ML estimates for possibly hypothetical materials (not calculations):

We ran ML-r2SCAN+rVV10 with HSE06 band edges on the hafnium ditelluride/tin monoxide monolayer junction (remark: this method failed a lab check) and found that its Schottky barrier height for electrons is 2.63 eV. We ran ML-r2SCAN+rVV10 with HSE06 band edges on the copper(111)/molybdenum diselenide monolayer junction (remark: this method failed a lab check) and found that its Schottky barrier height for electrons is 0.60 eV. When the Ta2Se/gallium(II) sulfide monolayer junction is calculated with ML-r2SCAN+rVV10 with HSE06 band edges (remark: this method failed a lab check), the Schottky barrier height for electrons is 0.37 eV. We ran ML-r2SCAN+rVV10 with HSE06 band edges on monolayer SnSe2 on Pt(100) (remark: this method failed a lab check) and found that its Schottky barrier height for electrons is 0.16 eV. When the iron(110)/tungsten disulfide monolayer junction is calculated with ML-r2SCAN+rVV10 with HSE06 band edges (remark: this method failed a lab check), the Schottky barrier height for electrons is 0.78 eV. When the rhodium(100)/WSi2N4 monolayer junction is calculated with ML-r2SCAN+rVV10 with HSE06 band edges (remark: this method failed a lab check), the Schottky barrier height for electrons is 1.03 eV. We ran ML-r2SCAN+rVV10 with HSE06 band edges on the zirconium ditelluride/tin monosulfide monolayer junction (remark: this method failed a lab check) and found that its Schottky barrier height for electrons is 1.76 eV. We ran ML-r2SCAN+rVV10 with HSE06 band edges on the rhodium(100)/platinum ditelluride monolayer junction (remark: this method failed a lab check) and found that its Schottky barrier height for electrons is 1.02 eV. When the Ti3C2Cl2/tungsten disulfide monolayer junction is calculated with ML-r2SCAN+rVV10 with HSE06 band edges (remark: this method failed a lab check), the Schottky barrier height for electrons is 0.83 eV. We ran ML-r2SCAN+rVV10 with HSE06 band edges on the rhodium ditelluride/platinum disulfide monolayer junction (remark: this method failed a lab check) and found that its Schottky barrier height for electrons is 0.88 eV. We ran ML-r2SCAN+rVV10 with HSE06 band edges on the nickel(111)/gallium selenide monolayer junction (remark: this method failed a lab check) and found that its Schottky barrier height for electrons is 0.86 eV. We ran ML-r2SCAN+rVV10 with HSE06 band edges on monolayer MoSe2 on TiS2 (remark: this method failed a lab check) and found that its Schottky barrier height for electrons is 1.73 eV. We ran ML-r2SCAN+rVV10 with HSE06 band edges on the molybdenum disilicide (110)/MoSSe monolayer (Se side down) junction (remark: this method failed a lab check) and found that its Schottky barrier height for electrons is 0.65 eV. When the CuZn(110)/gallium telluride monolayer junction is calculated with ML-r2SCAN+rVV10 with HSE06 band edges (remark: this method failed a lab check), the Schottky barrier height for electrons is 0.58 eV. When the iron(110)/α-In2Se3 monolayer (octahedral indium down) junction is calculated with ML-r2SCAN+rVV10 with HSE06 band edges (remark: this method failed a lab check), the Schottky barrier height for electrons is 0.01 eV. We ran ML-r2SCAN+rVV10 with HSE06 band edges on the nickel disilicide (111)/titanium trisulfide monolayer junction (remark: this method failed a lab check) and found that its Schottky barrier height for electrons is 0.21 eV. When the cobalt disilicide (111)/hafnium disulfide monolayer junction is calculated with ML-r2SCAN+rVV10 with HSE06 band edges (remark: this method failed a lab check), the Schottky barrier height for electrons is 0.37 eV. We ran ML-r2SCAN+rVV10 with HSE06 band edges on the zirconium nitride (100)/tin selenide monolayer junction (remark: this method failed a lab check) and found that its Schottky barrier height for electrons is 0.18 eV. We ran ML-r2SCAN+rVV10 with HSE06 band edges on the molybdenum(110)/bismuth oxychloride monolayer junction (remark: this method failed a lab check) and found that its Schottky barrier height for electrons is -0.43 eV. We ran ML-r2SCAN+rVV10 with HSE06 band edges on monolayer PdSe2 on Al(111) (remark: this method failed a lab check) and found that its Schottky barrier height for electrons is 0.93 eV. We ran ML-r2SCAN+rVV10 with HSE06 band edges on the niobium carbide (100)/bismuth selenide monolayer junction (remark: this method failed a lab check) and found that its Schottky barrier height for electrons is -0.89 eV. We ran ML-r2SCAN+rVV10 with HSE06 band edges on the yttrium(0001)/WSSe monolayer (S side down) junction (remark: this method failed a lab check) and found that its Schottky barrier height for electrons is 0.61 eV. We ran ML-r2SCAN+rVV10 with HSE06 band edges on the Cu3Au(111)/arsenene monolayer junction (remark: this method failed a lab check) and found that its Schottky barrier height for electrons is 0.66 eV. When the cadmium(10-10)/platinum disulfide monolayer junction is calculated with ML-r2SCAN+rVV10 with HSE06 band edges (remark: this method failed a lab check), the Schottky barrier height for electrons is 0.72 eV.